A fitted model's guesses for possibly hypothetical materials

compound  method  remark  n-type Schottky barrier [eV]
ScPt/InGaP₂ (001)  ML-r²SCAN with HSE06 band edges  this method failed a lab check  0.6
ZrH/F-terminated diamond (001)  ML-r²SCAN with HSE06 band edges  this method failed a lab check  0.6